# Estimates from a network trained on simulations for known or invented materials (not first-principles results)

At the ML-r²SCAN and r²SCAN+rVV10 level, PuZr3Sn2Se12 [P-1] shows a high-frequency dielectric constant ε∞ of 10.5.
At the ML-r²SCAN+rVV10 level, RbTmS2(10-14) [R-3m] with a Bi4O7(010) [P-1] overlayer (remark: this method failed a lab check) shows a W_sep of 0.74 J/m^2.
At the ML-r²SCANh level, Cu8Zn4TiSi3Se16 [P-1, No. 2] shows an estimated Eg of 1.51 eV.
According to ML-r²SCAN+rVV10, Pr4TlTe3 [P-6m2, No. 187] has a ΔHf of -1.43 eV atom⁻¹.
According to ML-hybrid DFT (HSE06), Ti4GaSbO12 [Immm, No. 71] has a high-frequency dielectric constant ε∞ of 5.20.
At the ML-optB86b-vdW level, BaReO3 [P21/m] shows a ΔHf of -2.22 eV atom⁻¹.
At the ML-DFT (r2SCAN) level, YInSe2 [R-3m] shows a static dielectric constant κ of 34.5.
According to ML-r²SCAN+U, Fr3CrF6 [C2] has an effective mass of a hole (m*h) of 47 m0.
At the ML-DFT (r2SCAN) level, Zn2K2TeO6 [C2/m, No. 12] shows a compression modulus of 81 GPa.
According to ML-r²SCAN with hybrid band edges, the interface between amorphous Ta0.8P0.2O1.52N0.65 and 1L MoS2 (remark: a learned potential made the glass; this method failed a lab check) has a conduction band discontinuity (Ta0.8P0.2O1.52N0.65 relative to MoS2) of 0.78 eV.
At the ML-DFT (r2SCAN) level, CsPtHF6 [C2, No. 5] shows a modulus of rigidity (G) of 6.6 GPa.
According to ML-DFT (r2SCAN), Be4B on ZnTe(110) has an interface energy per unit area of 1.39 J/m^2.